All results below come from a machine-learned surrogate that estimates what the named method would give; none is a calculation or measurement. Some random noise has been added.

Next is the K(110)/MnP-structured PtSi(210) interface with 3.7e14 atoms/cm² of Zr (remark: not checked against measurements), where ML-estimated r²SCAN puts the relaxed work of adhesion at 0.7 J m-2.
The ML-estimated r²SCAN+rVV10 result for the work of adhesion (energy per area to part the interface into relaxed surfaces, leaving the impurity where the energy is lower) of Ag(111) on B-terminated aluminium diboride-structured VB2(0001) with an amount of C equivalent to 0.57 ML trapped beneath the film (remark: this method has passed no lab check, and failed one on pairs that react) is 1.1 J m-2.
When a film of NiAl(110) on rutile-structured MgF2(110) with an amount of Ti equivalent to 1/4 ML at the interface (remark: this method failed a lab check: a work of adhesion's change between two substrates) is treated with ML-estimated r²SCAN+rVV10, the interfacial work of separation is about 0.9 J m-2.
The ML-estimated r²SCAN+rVV10 result for the relaxed separation energy per unit area of the interface between Rh(111) and lithium niobate-structured LiNbO3(11-20) containing 11.4 atoms of H per square nanometre (remark: this method failed a lab check: a work of adhesion's change between two substrates) is 0.5 J m-2.
For the relaxed separation energy per unit area for lithium niobate-structured LiTaO3(11-20) coated with Ni(111), with H at a coverage of 0.60 ML at the boundary (remark: this method failed a lab check: a work of adhesion's change between two substrates), the ML-estimated r²SCAN+rVV10 value is 0.7 J m-2.
